These calculated values have been blurred a little, so none is exact.

Our approximate DFT-r2SCAN estimate of the energy with respect to the main interfacial site when replacing aluminum in the first atomic layer of In$_{0.5}$Al$_{0.5}$P for Mg substituting for Al, Ga or In at the In$_{0.5}$Al$_{0.5}$P/In$_{0.5}$Ga$_{0.5}$P(001) interface (1.55×10¹⁴ per cm²) is 0.07 eV.
The approximate DFT-HSE06 data give the energy of an interstitial in Si away from the interface, relative to the main interface site for the F interstitial at the interface between the Si layer and the underlying Si$_{0.75}$Ge$_{0.25}$(001) (1.66×10¹⁴ per cm²) (remark: the alloy is an ordered stand-in) as about 0.1 eV.
Turning to indium occupying Ge or Si lattice sites at the interface of germanium on (001)-oriented silicon (1.69×10¹⁴ per cm²), the approximate DFT-r2SCAN energy for Si-site substitution in the sixth atomic plane of Si with respect to the main interfacial site amounts to 0.5 eV.
For H as an interstitial at the interface of In0.25Ga0.75N on GaN(0001) (2.85×10¹⁴ per cm²), the ΔE (interface interstitial minus main interface site) at the approximate DFT-r2SCAN level of theory is about -0.02 eV.
According to approximate DFT-r2SCAN, the substitutional impurity energy in the second atomic plane of germanium, referenced to the principal interface site for Al in place of Ge or Si at the interface of Ge on Si0.25Ge0.75(001) (1.59×10¹⁴ per cm²) (remark: the alloy is an ordered stand-in) equals about 0.0 eV.
Approximate DFT-r2SCAN | C substituting for As at the Al$_{0.25}$Ga$_{0.75}$As/GaAs(001) heterointerface (1.56×10¹⁴ per cm²) | energy at the As site in bulk GaAs relative to the main interface site | 0.10 eV
